ML estimates for materials that may not exist (not simulated directly).

Compound, Symmetry, Method, Magnetic moment [μB per atom]
tetragonal BaYGe, No. 139, ML-DFT (r2SCAN), 0.090